Output of a DFT surrogate

We ran ML-r2SCAN on SrZr2Sn4Au2 (Pnma, #62) and found that its ħω_p is 2.47 eV.